Machine-learning estimates, not calculations

film of MgWO4(010) (P2/c) on Li2Te(110) (Fm-3m)
functional: ML-estimated r2SCAN+rVV10
ideal work of separation: 0.4 J m-2

Pnnm FeSe2(001) on R-3m AgScO2(0001)
functional: ML-estimated r2SCAN+rVV10
ideal work of separation: 1.25 J m-2

Sr(111)/Nb2C(01−11) interface
functional: ML-estimated r2SCAN+rVV10
remark: this method has passed no lab check, and failed one on pairs that react
ideal work of separation: 1.75 J m-2

film of TiTc(111) (Pm-3m) on Ag3PS4(010) (Pmn21)
functional: ML-estimated r2SCAN+rVV10
remark: this method failed a lab check: work of separation
ideal work of separation: 3.15 J m-2

film of SrMg2Sb2(0001) (P-3m1) on SrZn2As2(0001) (P-3m1)
functional: ML-estimated r2SCAN+rVV10
ideal work of separation: 0.89 J m-2

film of Rh(100) (Fm-3m) on Li(100) (Im-3m)
functional: ML-estimated r2SCAN+rVV10
ideal work of separation: 3.3 J m-2

film of Ni3Ge(100) (Pm-3m) on Sr2ZnN2(001) (I4/mmm)
functional: ML-estimated r2SCAN+rVV10
remark: this method failed a lab check: work of separation
ideal work of separation: 1.79 J m-2

film of Co(10-11) (P63/mmc) on BaCl2(001) (Pnma)
functional: ML-estimated r2SCAN+rVV10
remark: this method failed a lab check: work of separation
ideal work of separation: 0.7 J m-2